Machine-learning estimates, not calculations

* C [Fd-3m], first-neighbour pair formed by the Fe_i defect and As on the C sublattice: ML-estimated HSE06 (remark: shallow levels aren't counted) energy of the 0/-1 transition below the conduction band bottom 0.64 eV
* rutile SnO2, first-neighbour pair formed by the Ba-on-Sn substitution and interstitial Mn: ML-predicted HSE06 (remark: shallow levels aren't counted) transition level above valence band (+1/0) 2.03 eV
* rutile GeO2, nearest-neighbour pair of the Sb-on-Ge substitution and one Ti atom in place of a host Ge atom: estimated HSE06 binding energy with pair and constituents neutral 0.05 eV
* monoclinic HfO2 [P21/c], P on Hf's site next to interstitial H: ML-HSE06 complex binding energy, P_Hf(-1) + H_i(-1) → P_Hf–H_i(-2) 0.99 eV
* c-BN, nearest-neighbor pair of a Li_i interstitial and an O_N substitution: ML-HSE06 neutral complex dissociation energy 2.71 eV
* wurtzite GaN [P63mc], nearest-neighbor pair of Y in place of one Ga atom and Cl substituting for N: ML-estimated HSE06 fixed-charge binding energy (q = +2) 0.13 eV
* zinc-blende GaAs [F-43m], Mg on Ga's site next to Ti on Ga's site: ML-HSE06 binding energy (Fermi level at mid-gap) 0.34 eV
* Si-I, I at a Si site next to Te substituting for Si: ML-estimated HSE06 (remark: shallow levels aren't counted) thermodynamic charge transition level (+1/0) from the valence band 1.06 eV
* LaAlO3 [R-3c], N(i) in charge state +5, rhombohedral: ML-HSE06 kinetic barrier to long-range diffusion 2.34 eV
* Ta [Im-3m], Ba migration by the vacancy mechanism, bcc, on Ta's site, paired with a vacancy of Ta: ML-r2SCAN migration barrier 1.49 eV
* theta-Al2O3 [C2/m], complex of the F-on-O substitution and interstitial O at nearest-neighbour separation: ML-HSE06 pair binding energy at total charge -1 2.75 eV
* β-Ga2O3, nearest-neighbor pair of a K interstitial and Zn in place of one Ga atom: surrogate HSE06 binding energy (positive if they attract) (between neutral defects) 3.93 eV
* wurtzite AlN, Br_N-Te_N pair: ML-predicted HSE06 (remark: shallow levels aren't counted) transition level above valence band (0/-1) 5.53 eV
* β-Si3N4 [P63/m], K_Si-V_N pair: ML-predicted HSE06 (remark: shallow levels aren't counted) +2/0 ionization level above the VBM 1.17 eV
* α-BeO, Sc on Be's site next to interstitial Fe: ML-predicted HSE06 (remark: shallow levels aren't counted) +2/+1 level relative to the VBM 4.38 eV
* monoclinic ZrO2, Ba-on-Zr substitution in the first coordination shell of W occupying one Zr site: ML-estimated HSE06 (remark: shallow levels aren't counted) transition level above valence band (+3/+2) 0.27 eV
* low quartz (SiO2), C atom occupying a Si site next to a Li atom at an interstitial site: surrogate HSE06 (remark: shallow levels aren't counted) transition level above valence band (-1/-2) 7.55 eV
* SiC, diffusing W interstitials in charge state +2, 3C: ML-estimated HSE06 hopping barrier for long-range diffusion 2.1 eV
* ceria (CeO2), substitutional Mg on the Ce site adjacent to the W_Ce substitutional defect: ML-estimated HSE06 (remark: shallow levels aren't counted) ε(-1/-2) above the valence band maximum 3.32 eV
* zircon-type HfSiO4, Nb-on-Si substitution directly beside the Be_i defect: ML-HSE06 energy lowering upon pairing, Nb_Si(+1) + Be_i(+2) → Nb_Si–Be_i(+3) -0.58 eV
* cubic ZnSe, Al at a site normally held by Zn paired with Ag on the Zn sublattice at nearest-neighbour distance: estimated HSE06 binding energy of the neutral pair 2.46 eV
* bixbyite In2O3 [Ia-3], S at a site normally held by O and Nb occupying one In site side by side: surrogate HSE06 (remark: shallow levels aren't counted) energy of the +4/+2 transition above the valence band top 1.01 eV
* zinc-blende CdTe [F-43m], Te vacancy beside substitutional Fe on the Cd sublattice: surrogate HSE06 pair binding energy (Fe_Cd(0) + v_Te(0) → Fe_Cd–v_Te(0)) 0.3 eV
* CaF2 [Fm-3m], Na substituting for Ca directly beside substitutional Si on the Ca site: surrogate HSE06 (remark: shallow levels aren't counted) E(+1/-1) − E_VBM 6.88 eV
* anatase TiO2 [I41/amd], Sn at a site normally held by Ti and the Be-on-Ti substitution side by side: ML-predicted HSE06 charge-conserving binding energy for Be_Ti(+1) + Sn_Ti(0) → Be_Ti–Sn_Ti(+1) 0.32 eV
* sinoite (Si2N2O), Ni_i interstitial beside F on the O site: surrogate HSE06 (remark: shallow levels aren't counted) transition level above valence band (+2/+1) 0.99 eV
* wurtzite ZnO [P63mc], Lu_Zn-V_Zn complex: estimated HSE06 binding energy for E_F pinned at mid-gap 1.25 eV
* InP [F-43m], H in interstitial configuration with charge -1, zinc-blende: ML-r2SCAN long-range migration barrier 1.1 eV
* InGaZnO4 [P2/m], 1NN complex of the O monovacancy with substitutional Fe on the In site, an ordered alloy: estimated HSE06 binding energy at E_F = the conduction band's bottom 0.3 eV
* Hf0.5Zr0.5O2 in hafnia's polar orthorhombic form, with Hf and Zr in alternate (001) planes, complex of a Li atom occupying a Hf site and a Re_Zr substitution: surrogate HSE06 neutral complex dissociation energy 6.43 eV
* InGaAs2, Se interstitial in the +1 charge state, ordered zinc-blende: ML-predicted HSE06 activation energy for migration 0.79 eV
* Ge, vacancy-assisted Si on Ge sites (with V_Ge), q = +1, diamond-cubic: ML-estimated r2SCAN hopping barrier for long-range diffusion 1.16 eV